Within ML-r²SCAN, the AsGa (110) surface (F-43m) is found to have an adsorption energy of HCOO by r2SCAN of -1.0 eV.
Within ML-HSE06 with spin–orbit coupling, GaAs0.6875Sb0.3125/Zn0.5625Cd0.4375S on GaAs(001) (remark: this method failed a lab check) is found to have a hole barrier from the first layer into the second of 1.9 eV.
Within ML-r2SCAN with HSE06's shift, glassy Se-Ge-Te-S (25 at.% Ge, 24 at.% Te and 6 at.% S, balance Se) (remark: a learned potential made the glass; this method failed a lab check) is found to have a predicted Tauc gap of 1.2 eV.
Mo<sub>5</sub>O<sub>7</sub> (C2/m) was studied in ML-r2SCAN, quasi-harmonic to first order, where its mean linear thermal expansion at 300 K by r2SCAN equals 5 10⁻⁶/K.
Within ML-r2SCAN+rVV10, As and La on each other's sites in SrLaAsTe (R3m) (charge: 0) is found to have an energy to exchange two nearby atoms of 7.3 eV.
Within ML-r2SCAN+rVV10 with HSE06 band edges, cubic ZrOS(110) contacted by orthorhombic CaAg(010) (remark: this method failed a lab check) is found to have an electron barrier of 0.5 eV.
glassy Si<sub>0.145</sub>B<sub>0.434</sub>N<sub>0.421</sub>:H (24 at.% H, ρ = 2.801 g/cm³) was studied in ML-r²SCAN (remark: a learned potential made the glass), where its static dielectric constant equals 9.
Within ML-r²SCAN, AgAs<sub>3</sub>Li<sub>2</sub>Ti<sub>3</sub> (P6<sub>3</sub>/mmc) is found to have a mean linear thermal expansion at 300 K of 16 ppm/K.
Within ML-r²SCAN, CdEuH<sub>6</sub>Ru (F-43m) is found to have a hole mass of 21 m_e.
Within ML-r²SCAN, BaCuFe<sub>4</sub>Sb<sub>17</sub>Ti<sub>10</sub> (I-4m2) is found to have a shear modulus of 38 GPa.
amorphous Hf84Al11B5 oxynitride with 9% N was studied in ML-r2SCAN+rVV10 (remark: a learned potential made the glass), where its formation energy equals -3.4 eV/atom.
RhPb<sub>2</sub> deposited on β-Ga<sub>2</sub>O<sub>3</sub>(001) was studied in ML-r2SCAN with HSE06 band edges (remark: this method failed a lab check), where its electron barrier equals 0.8 eV.
Within ML-r²SCAN, Ba<sub>3</sub>HfO<sub>15</sub>Pa<sub>4</sub> (Pc) is found to have an energy of formation of -3.7 eV/atom.
Within ML-r2SCAN+D3, glassy Se-Ti-Sb (15 at.% Ti and 6 at.% Sb, balance Se) (remark: a learned potential made the glass) is found to have a formation energy of -0.3 eV/atom.
YZn deposited on Si(001) was studied in ML-r2SCAN with HSE06 band edges (remark: this method failed a lab check), where its electron barrier equals 0.1 eV.
Within ML-r2SCAN, quasi-harmonic to first order, N<sub>4</sub>TiZr<sub>2</sub> (Fd-3m) is found to have a mean linear thermal expansion at 300 K by r2SCAN of 7 10⁻⁶/K.